Properties predicted by machine learning for real and hypothetical materials (not first-principles results):

AgCd2AlO4 [I-42m], at 300 K; ML-r²SCAN; percent of lattice heat conduction due to interband phonon tunneling: 20.6
HgZnO2 [C2/m]; ML-r2SCANh; net magnetic moment μ: 0.000 μB/atom
BaMnIrSi2 [I-4m2, tetragonal]; ML-r²SCAN; ⟨ε2^inter⟩ (800–2500 nm): 21.1
TlMnSe4 [Cm, monoclinic]; ML-r2SCAN+rVV10; atomic volume: 25.6 Å³/atom
Y3Ag2Pt [P4/mmm, tetragonal]; ML-r²SCAN; atomic volume: 22.9 Å³/atom
(Ta2O5)0.418(SiO2)0.426(HfO2)0.156 glass; ML-r2SCAN+rVV10 (remark: a learned potential made the glass); average cation coordination number: 5.09
Cs8Y2Si2BiSb5 [P21]; ML-r2SCAN+rVV10 shifted to the HSE06 gap; predicted absorption threshold measured from the band-gap energy: 0.157 eV
Be4In3GaTe4As4 [P3m1, trigonal], 300 K; ML-r2SCAN+rVV10; phonon thermal conductivity κph in grains of size 100 nm: 6.7 W/m-K